Estimated by a model fitted to DFT

[ML-predicted r2SCAN+rVV10] I4/mmm Pa(101) on R-3m NaLuS2(10-14) (remark: this method failed a lab check: work of separation): work of separation W_sep = 1.4 J/m²
[ML-predicted r2SCAN+rVV10] Cmcm TaB(001) on C2/m Sc2Si2O7(110) (remark: this method failed a lab check: work of separation): work of separation W_sep = 1.5 J/m²
[ML-predicted r2SCAN+rVV10] cubic DyH2(111)/rhombohedral As(0001) stack: work of separation W_sep = 1.3 J/m²
[ML-predicted r2SCAN+rVV10] tetragonal ZrS(001)/cubic ZnGa2O4(100) stack (remark: this method failed a lab check: work of separation): work of separation W_sep = 1.9 J/m²
[ML-predicted r2SCAN+rVV10] rhombohedral AlF3(10-14)/rhombohedral IrF3(10-14) stack: work of separation W_sep = 2.8 J/m²
[ML-predicted r2SCAN+rVV10] monoclinic Nb2Se3(10-1)/cubic Fe(111) stack: work of separation W_sep = 1.6 J/m²
[ML-predicted r2SCAN+rVV10] P21/m MoTe2(001) on Fd-3m LaRh2(111): work of separation W_sep = 1.5 J/m²
[ML-predicted r2SCAN+rVV10] tetragonal InBi(001)/cubic Nb3Al2C(110) stack: work of separation W_sep = 1.8 J/m²
[ML-predicted r2SCAN+rVV10] c-BN(110)/rhombohedral KHoS2(0001) stack: work of separation W_sep = 0.3 J/m²
[ML-predicted r2SCAN+rVV10] cubic HfRu(100)/cubic HoTl(110) stack: work of separation W_sep = 3.5 J/m²
[ML-predicted r2SCAN+rVV10] rock-salt NaI(110)/cubic InSb(110) stack: work of separation W_sep = 0.5 J/m²
[ML-predicted r2SCAN+rVV10] cubic LaNi2(110)/hexagonal GaN(10-10) stack (remark: this method failed a lab check: work of separation): work of separation W_sep = 2.3 J/m²
[ML-predicted r2SCAN+rVV10] body-centered tetragonal In(101)/rhombohedral Pt2Te3(0001) stack: work of separation W_sep = 0.6 J/m²
[ML-predicted r2SCAN+rVV10] cubic LiZn(111)/anti-ThCr2Si2-type Gd2BiO2(101) stack: work of separation W_sep = 1.3 J/m²
[ML-predicted r2SCAN+rVV10] hexagonal Mg(0001)/SnSe(010) [Cmcm] stack (remark: this method failed a lab check: work of separation): work of separation W_sep = 0.6 J/m²
[ML-predicted r2SCAN+rVV10] tetragonal MoO2(100)/hexagonal CuScO2(11-22) stack (remark: this method failed a lab check: work of separation): work of separation W_sep = 1.6 J/m²
[ML-predicted r2SCAN+rVV10] rhombohedral KDyS2(10-14)/orthorhombic LaAsTe(001) stack: work of separation W_sep = 0.8 J/m²
[ML-predicted r2SCAN+rVV10] Pm-3m YbPd(110) on Pnma La2TiO5(001) (remark: this method failed a lab check: work of separation): work of separation W_sep = 1.5 J/m²
[ML-predicted r2SCAN+rVV10] cubic ScPd3(110)/body-centered tetragonal In(101) stack: work of separation W_sep = 3 J/m²
[ML-predicted r2SCAN+rVV10] orthorhombic BaAg2(011)/hexagonal TiB2(10-12) stack: work of separation W_sep = 1.9 J/m²
[ML-predicted r2SCAN+rVV10] D022 NbGa3(001)/tetragonal BaWO4(112) stack (remark: this method failed a lab check: work of separation): work of separation W_sep = 0.9 J/m²
[ML-predicted r2SCAN+rVV10] hexagonal Hf(10-11)/rhombohedral As(0001) stack: work of separation W_sep = 2.4 J/m²
[ML-predicted r2SCAN+rVV10] CsCl-type TmTl(111)/orthorhombic ScGe2(010) stack: work of separation W_sep = 2.3 J/m²
[ML-predicted r2SCAN+rVV10] cubic Pd16S7(110)/FeB-type ZrGe(010) stack: work of separation W_sep = 3.3 J/m²